Machine-learning estimates, not calculations

With ML-predicted r2SCAN+rVV10, we obtain for a TiB$_{2}$(10$\bar{1}$2)/MnSb(10$\bar{1}$0) junction a work of separation of 2.32 J/m^2.

Calculations on an Ag$_{3}$Sn(001)/NbIr$_{3}$(100) junction with ML-predicted r2SCAN+rVV10 yield a work of separation of 3.42 J/m^2.

With ML-predicted r2SCAN+rVV10, we obtain for a Ta$_{2}$GaC(0001)/MoN(11$\bar{2}$0) junction a work of separation of 4.56 J/m^2.

Calculations on a cubic HfO$_{2}$(111)/CsAgO(110) junction with ML-predicted r2SCAN+rVV10 yield a work of separation of 0.43 J/m^2.

With ML-predicted r2SCAN+rVV10, we obtain for Fm-3m KCl(110) on I4/mmm Ba3In2O6(001) a work of separation of 0.45 J/m^2.

With ML-predicted r2SCAN+rVV10, we obtain for an Y$_{5}$Ge$_{3}$(10$\bar{1}$0)/ThOTe(001) junction (remark: this method failed a lab check: work of separation) a work of separation of 1.23 J/m^2.

Calculations on a ZrPtGe(101)/tetragonal MoO$_{2}$(100) junction with ML-predicted r2SCAN+rVV10 yield a work of separation of 2.26 J/m^2.

Calculations on a Co$_{2}$Si(100)/hexagonal CdS(11$\bar{2}$0) junction with ML-predicted r2SCAN+rVV10 (remark: this method failed a lab check: work of separation) yield a work of separation of 2.08 J/m^2.

With ML-predicted r2SCAN+rVV10, we obtain for an YB$_{6}$(111)/Li(110) junction a work of separation of 1.35 J/m^2.

With ML-predicted r2SCAN+rVV10, we obtain for an In(110)/HgCdTe$_{2}$(001) [zincblende (100)] junction (remark: this method failed a lab check: work of separation) a work of separation of 0.46 J/m^2.

With ML-predicted r2SCAN+rVV10, we obtain for an YSb(100)/BaHI(001) junction (remark: this method failed a lab check: work of separation) a work of separation of 0.21 J/m^2.

Calculations on a LiTaO$_{3}$(11$\bar{2}$0)/YTaO$_{4}$(010) junction with ML-predicted r2SCAN+rVV10 yield a work of separation of 1.73 J/m^2.